# Properties predicted by machine learning for materials that may not exist

Sr7I2F12 (space group I4/mmm), (001) surface; ML-r2SCAN; ionization potential 7.30 eV
Ga3LiGeTe7 (space group P63), (10-10) surface; ML-r2SCAN; ionization potential 5.25 eV
ZnCdS₂ (space group I4̄2d), (102)-oriented surface; ML-r2SCAN; ionization potential 6.29 eV
Sc₇GaO₁₂ (space group R3̄), (213̄4)-oriented surface; ML-r2SCAN; ionization potential 5.59 eV
BeZn9Te7S3 (space group Imm2), (010) surface; ML-r2SCAN+rVV10; ionization potential 5.55 eV
YZn₂SbO₆ (space group R3), (101̄1)-oriented surface; ML-r2SCAN; ionization potential 5.89 eV
PbTeO₄ (space group I4₁/a), (100)-oriented surface; ML-r2SCAN; ionization potential 7.08 eV
Mg₃(VTe₄)₂ (space group Cmce), (021)-oriented surface; ML-r2SCAN+U; ionization potential 5.36 eV
Ni5Rh2O8 (space group P-1), (011) surface; ML-r2SCAN; ionization potential 4.44 eV
ThTa2O7 (space group Pca21), (010) surface; ML-r2SCAN; ionization potential 7.34 eV
Li2O (space group P63/mmc), (0001) surface; ML-r2SCAN+rVV10; ionization potential 3.59 eV
ZnSc₃Ga₃O₁₀ (space group P2/m), (001)-oriented surface; ML-r2SCAN; ionization potential 7.21 eV
Sr₈Ca₁₈MgO₂₇ (space group R3̄m), (202̄5)-oriented surface; ML-r2SCAN; ionization potential 3.90 eV
CsKCdS₂ (space group I4̄m2), (001)-oriented surface; ML-r2SCAN; ionization potential 2.90 eV
BaCu₄O₅ (space group P4/m), (310)-oriented surface; ML-r2SCAN; ionization potential 4.43 eV
Mg₂HgS₃ (space group P4/n), (100)-oriented surface; ML-r2SCAN; ionization potential 6.45 eV